Estimated by a model fitted to DFT

[ML-HSE06] m-HfO2, I_O-Mg_Hf complex: stabilization energy of the pair in I_O(+3) + Mg_Hf(0) → I_O–Mg_Hf(+3) = 3.33 eV
[ML-predicted HSE06] α-GaN, complex of Cu at a site normally held by Ga and an interstitial F atom at nearest-neighbour separation: binding energy for Cu_Ga(-2) + F_i(-1) → Cu_Ga–F_i(-3) = -0.76 eV
[surrogate HSE06] β-Si3N4 (P63/m), Al at a Si site next to a Sn_Si substitution: binding energy (Fermi level at the valence band's top) = 0 eV
[ML-estimated HSE06] zinc-blende GaAs, Ga-on-As substitution directly beside the Cl-on-As substitution: binding energy (positive if they attract) (Cl_As(+2) + Ga_As(-2) → Cl_As–Ga_As(0)) = 1.23 eV